Machine-learning estimates, not calculations

Crystal  Case  Functional  Remark  Result
3C-SiC  Cl at a site normally held by C and the Sb-on-Si substitution on neighbouring sites  surrogate HSE06  shallow levels aren't counted  +2/+1 level relative to the VBM 1.95 eV
c-Si  Ag on Si's site next to Ga on Si's site  surrogate HSE06  shallow levels aren't counted  +1/0 level relative to the VBM 0.12 eV